Calculated results with some random noise added

- w-AlN, Y_{Al}-Sc_{Al} pair: approximate HSE06 transition level above valence band (0/-1) 5.16 eV
- diamond-cubic Ge [Fd-3m], S on Ge's site next to Si on Ge's site: approximate HSE06 transition level above valence band (+2/+1) 0.33 eV
- quartz-type GeO2, N_{O}-Al_{Ge} pair: approximate HSE06 (remark: Al_Ge–N_O(+2) has rearranged away from the named sites; the host may rearrange around Al_Ge–N_O(+2)) transition level above valence band (+2/+1) 0.67 eV
- θ-Al2O3 [C2/m, No. 12], N_{O}-N_{O} pair: approximate HSE06 transition level above valence band (0/-2) 3.58 eV
- 4H-SiC, Si_{C}-B_{C} pair: approximate HSE06 transition level above valence band (+1/0) 0.73 eV
- Si-I, S_{Si}-Al_{Si} pair: approximate HSE06 (remark: at or just beyond a band edge in HSE06) transition level above valence band (0/-1) 1.74 eV
- rutile SnO2 [P42/mnm], Ta on Sn's site next to Zn on Sn's site: approximate HSE06 transition level above valence band (+1/0) 0.43 eV
- C-type Y2O3, Hf_{Y}-F_{O} pair: approximate HSE06 transition level above valence band (+2/0) 4.8 eV
- β-Si3N4, O_{i}-C_{N} pair: approximate HSE06 (remark: the host may rearrange around C_N–O_i(-3)) transition level above valence band (-1/-3) 4.23 eV
- ferroelectric orthorhombic HfO2, Y_{Hf}-C_{O} pair: approximate HSE06 transition level above valence band (0/-1) 3.44 eV
- monoclinic ZrO2 [P21/c, No. 14], F_{i}-Mg_{Zr} pair: approximate HSE06 (remark: Mg_Zr–F_i(-1) can rearrange into a lower defect; Mg_Zr–F_i can rearrange into a lower defect) transition level above valence band (-1/-3) 1.78 eV
- 2H-WSe2, Va_{W}-P_{Se} pair: approximate HSE06 (remark: P_Se–v_W(0) can rearrange into a lower defect; P_Se–v_W can rearrange into a lower defect) transition level above valence band (0/-1) 0.85 eV